At ambient conditions the ML-estimated lattice part of the thermal conductivity of TiHgSO2 is 1.62 W m⁻¹ K⁻¹.
At ambient conditions the ML-estimated electron work function of CsSn0.75Pb0.25Cl3 is 4.85 electron volts.
At ambient conditions the ML-estimated average volume per atom of orthorhombic YbTiB4 (Pbam, no. 55) is 10.07 Å³.
At ambient conditions the ML-estimated band gap of Sr0.7Sn3.3Te17 is 0.56 electron volts.
At ambient conditions the ML-estimated band gap of Rb2LiGaCl6 is 6.02 electron volts.
At ambient conditions the ML-estimated thermal expansion coefficient of Ti3SnO8 is 8 ppm/°C.
At ambient conditions the ML-estimated average volume per atom of SiNi2Rh4O10 is 10.07 Å³.
At ambient conditions the ML-estimated enthalpy of formation of Ga0.98Bi0.02 is -0.09 eV/atom.
At ambient conditions the ML-estimated band gap of Na3Zn2Br3Cl4 is 5.60 electron volts.
At ambient conditions the ML-estimated band gap of AgBi2Br7 is 2.77 electron volts.
At ambient conditions the ML-estimated modulus of compression of CeGd2S2Cl5 is 54 GPa.
At ambient conditions the ML-estimated lattice constant a of rhombohedral KVZnO4 [R-3, no. 148] is 9.65 Å.